These calculated values have been blurred a little, so none is exact

θ-alumina [C2/m], interstitial palladium diffusion, neutral by approximate hybrid DFT (HSE06) → migration barrier along [0 1 0] 0.39 eV